Predictions of a model fitted to DFT for real and hypothetical materials

ML-r2SCAN+rVV10 run on amorphous Si93Ni7 oxynitride with 49% N (remark: a learned potential made the glass) finished: density ρ = 2.8 g/cm3
ML-r2SCAN+rVV10 run on amorphous As34Ge11S46Te9 (remark: a learned potential made the glass) finished: density ρ = 3.6 g/cm3
ML-r2SCAN+rVV10 run on a-Ta₂₀Zn₁₂.₈La₁.₇O₆₅.₅ (remark: a learned potential made the glass) finished: density ρ = 7.3 g/cm3
ML-r2SCAN+rVV10 run on amorphous silicon-antimony-selenium (15 at.% Si, 26 at.% Sb and 59 at.% Se) (remark: a learned potential made the glass) finished: density ρ = 4.4 g/cm3
ML-r2SCAN+rVV10 run on a-In₃₈.₆Hf₁.₂O₆₀.₂ (remark: a learned potential made the glass) finished: density ρ = 7.0 g/cm3
ML-r2SCAN+rVV10 run on a-Te₂₂.₇Al₅.₃In₄.₃Ga₃.₂O₆₄.₅ (remark: a learned potential made the glass) finished: density ρ = 5.3 g/cm3
ML-r2SCAN+rVV10 run on amorphous arsenic-tellurium-selenium (20 at.% As, 48 at.% Te and 32 at.% Se) (remark: a learned potential made the glass) finished: density ρ = 5.1 g/cm3
ML-r2SCAN+rVV10 run on amorphous bismuth-germanium-phosphorus-tellurium (16 at.% Bi, 26 at.% Ge, 23 at.% P and 35 at.% Te) (remark: a learned potential made the glass) finished: density ρ = 5.4 g/cm3
ML-r2SCAN+rVV10 run on amorphous Nb83Al17 oxide (remark: a learned potential made the glass) finished: density ρ = 4.1 g/cm3
ML-r2SCAN+rVV10 run on amorphous Te oxynitride with 52% N (remark: a learned potential made the glass) finished: density ρ = 5.1 g/cm3
ML-r2SCAN+rVV10 run on amorphous Ge23Si5Ga55Hf17 (remark: a learned potential made the glass) finished: density ρ = 7.7 g/cm3
ML-r2SCAN+rVV10 run on Zr₀.₇₉Sr₀.₂₁OxNy glass (N/(N+O) = 0.19) (remark: a learned potential made the glass) finished: density ρ = 5.2 g/cm3
ML-r2SCAN+rVV10 run on a-Ti₂₃.₇Hf₃.₆Si₃Nb₂.₆O₆₇.₁ (remark: a learned potential made the glass) finished: density ρ = 4.5 g/cm3
ML-r2SCAN+rVV10 run on amorphous indium-phosphorus-tellurium (7 at.% In, 11 at.% P and 82 at.% Te) (remark: a learned potential made the glass) finished: density ρ = 5.5 g/cm3
ML-r²SCAN run on nickel-cobalt-phosphorus metallic glass (87 at.% Ni, 5 at.% Co and 8 at.% P) (remark: a learned potential made the glass) finished: density ρ = 8.7 g/cm3
ML-r2SCAN+rVV10 run on a-Al₁₉.₉P₁₄.₄O₆₅.₈ (remark: a learned potential made the glass) finished: density ρ = 2.7 g/cm3